# Approximate values from a learned model for materials that may not exist (not simulated directly)

Calculations on WS2 monolayer covered by a-Be0.9Zr0.1O1.1 with ML-r2SCAN with hybrid band edges (remark: a learned potential made the glass; this method failed a lab check) yield a conduction band offset ΔEc (positive if lower in WS2) of 3.0 eV.